Note: every value here is a machine-learned estimate of the named method's result; none was calculated or measured. Some random noise has been added.

For a pair of adjacent defects in SiGe, ordered as zinc blende (the real alloy is random) comprising La occupying one Ge site and an extra Au atom between lattice sites, ML-estimated HSE06 gives the binding energy (cost of moving the two defects far apart, all species neutral) as 2.1 eV.
For Cd substituting for Ge adjacent to substitutional Au on the Ge site in SiGe, ordered as zinc blende (the real alloy is random) (remark: all defects neutral), the defect-pair binding energy expected from ML-estimated HSE06 is 0.4 eV.
With ML-estimated r2SCAN, the work of separation after relaxation for Rh(111) on β-gallia-type Ga2O3(100) with Cl at 0.56 monolayer coverage between them (remark: not checked against measurements) is 0.0 J/m².
The ML-estimated r2SCAN number for the segregation energy (energy change on moving the dopant from inside the semiconductor to its most stable interface site) of Ga occupying one Si site placed at the Ca-on-SiGe(001) interface (remark: an idealized interface) is about -1.01 eV.
The ML-estimated HSE06 prediction for the neutral-pair binding energy (positive when the pair is more stable than its separate neutral parts) of a single W interstitial paired with Te at a site normally held by S at nearest-neighbour distance in ZnS is 0.2 eV.
